According to ML-r2SCAN+U, a (101)-oriented surface of La2O3 (No. 3) has an ionisation energy of 4.82 eV.

At the ML-r²SCAN level, a (001)-oriented surface of Co2CdSnSe4 (No. 121) shows an ionisation energy of 5.20 eV.

At the ML-r²SCAN level, the (010) surface of Rb2ScHfO3N (Pmm2) shows an ionisation energy of 1.83 eV.

At the ML-r2SCAN+rVV10 level, a (001)-oriented surface of SrSbS2I (No. 11) shows an ionisation energy of 6.11 eV.

At the ML-r2SCAN+U level, a (3-1-27)-oriented surface of Ba3Sm4O9 (No. 146) (remark: 4f levels left out) shows an ionisation energy of 3.95 eV.

At the ML-r²SCAN level, the (11-20) surface of ZnPtO3 (R3c) shows an ionisation energy of 6.39 eV.

At the ML-r²SCAN level, the (001) surface of Ca2AgScO4 (Pmmn) shows an ionisation energy of 4.56 eV.

According to ML-r2SCAN+U+rVV10, a (100)-oriented surface of olivine MgMnGeO4 has an ionisation energy of 4.46 eV.